Within ML-r2SCAN+rVV10, YCa6Te8 (No. 74) is found to have a longitudinal speed of sound of 3.73 km/s.